Machine-learning estimates for materials that may not exist (not first-principles results)

Calculations on Zn₆FeGaO₉ in P6₃/mmc with ML-r²SCAN+U+rVV10 yield a Young's modulus of 134 GPa.

Calculations on YScAgRu in P4mm with ML-r²SCAN yield a Young's modulus of 104 GPa.

Calculations on AgRh(SO₄)₂ in C2/m with ML-r²SCAN yield a Young's modulus of 70 GPa.

Calculations on ScPd2O6 in P42/mnm with ML-r²SCAN yield a Young's modulus of 191 GPa.

Calculations on SrMg₁₃Sc₈CoAg in P4/mmm with ML-r²SCAN yield a Young's modulus of 62 GPa.

Calculations on Sc3Mn3Al11Cr3Pt4 in Fdd2 with ML-r²SCAN yield a Young's modulus of 172 GPa.

With ML-r²SCAN, we obtain for In₂HgGe₂W₆ in R3̄m a Young's modulus of 118 GPa.

With ML-r²SCAN, we obtain for CaBi₂GaO₆ in C2 a Young's modulus of 114 GPa.

With ML-r²SCAN, we obtain for CuGe₈Ir₇Rh₄₈ in P4/mmm a Young's modulus of 350 GPa.

With ML-r²SCAN, we obtain for TiVFeCo in P4mm a Young's modulus of 216 GPa.

Calculations on CrCoIr6 in P4/mmm with ML-r²SCAN yield a Young's modulus of 497 GPa.

With ML-r²SCAN, we obtain for Y₂Ag₃ZnGa₄ in P4̄m2 a Young's modulus of 81 GPa.

With ML-r²SCAN, we obtain for BaSc₅Ag₈ in I4/mmm a Young's modulus of 69 GPa.

With ML-r²SCAN, we obtain for Ba₃SrZn₆Te₄P₄ in Cm a Young's modulus of 68 GPa.

With ML-r²SCAN, we obtain for Ca4PdZr in P4/mmm a Young's modulus of 41.8 GPa.

Calculations on Nb₄Co₂N in Fd3̄m with ML-r²SCAN yield a Young's modulus of 276 GPa.